{"formula": "Au8AlSn2", "sg": "P-1", "xc": "ML-r2SCAN", "product of resistivity and electron mean free path along the least favourable axis [×10⁻¹⁶ Ω m²]": 17.9}
{"formula": "Ta4AuSn", "sg": "Cmmm", "xc": "ML-r2SCAN", "R at λ = 450 nm [%]": 49.9}